| compound | symmetry | method | bulk modulus [GPa] |
|---|---|---|---|
| tantalum niobium zinc nitride TaNbZnN4 | C2, monoclinic | ML-DFT-r2SCAN | 159 |
| Sc3Se3S | Pm-3m, cubic | ML-r2SCAN+rVV10 | 84 |
| strontium aluminum carbide Sr2AlC4 | P-1, triclinic | ML-DFT-r2SCAN | 69 |
| rubidium sodium niobium oxide RbNa2NbO4 | P-1, triclinic | ML-DFT-r2SCAN | 39.4 |
| Ca2Cu2Au | C2/c | ML-DFT-r2SCAN | 59 |
| ScZr4Zn | P4/mmm | ML-DFT-r2SCAN | 85 |
| scandium rhodium germanide Sc6RhGe5 | Ima2, orthorhombic | ML-DFT-r2SCAN | 96 |
| Pd-Au-Sn compound Pd5AuSn4 | Immm, orthorhombic | ML-DFT-r2SCAN | 125 |
| strontium yttrium silver sulfide SrYAgS3 | Cmcm, orthorhombic | ML-r2SCAN+rVV10 | 58 |
| magnesium cobalt manganese oxide MgCo2Mn3O8 | P1, triclinic | ML-r2SCAN+U | 157 |
| C6H4Cl2As2CoO | P2/c | ML-r2SCAN+rVV10 | 15.9 |
| Ra3MgSnAs2P9 | P-3 | ML-r2SCAN+rVV10 | 45.0 |
| nickel rhodium selenide Ni5RhSe12 | C2/m, monoclinic | ML-r2SCAN+rVV10 | 49.7 |
| VPS3 | Pnnm | ML-r2SCAN+rVV10 | 37.1 |
| Eu-Ag compound EuAg5 | P6/mmm, hexagonal | ML-DFT-r2SCAN | 73 |
| Cu-Ga-Al compound CuGaAl2 | I-42m, tetragonal | ML-DFT-r2SCAN | 95 |
| ruthenium aluminum germanide Ru4AlGe3 | R-3m, rhombohedral | ML-DFT-r2SCAN | 235 |
| copper molybdenum sulfide CuMoS2 | P2_1/m, monoclinic | ML-r2SCAN+rVV10 | 100 |
| Sr-Ag-Au-Ca compound SrAgAu2Ca | Im-3, cubic | ML-DFT-r2SCAN | 51.2 |
| La-Pt-Zn compound LaPt2Zn3 | P6/mmm, hexagonal | ML-DFT-r2SCAN | 124 |
| KGd(HfO3)2 | Pmc21 | ML-DFT-r2SCAN | 165 |
| Fe2Te3S | Pm, monoclinic | ML-DFT-r2SCAN | 45.1 |
| V2NiSe4 | R-3m | ML-DFT-r2SCAN | 56 |
| AmTe2 | P4/nmm | ML-r2SCAN+rVV10 | 51.5 |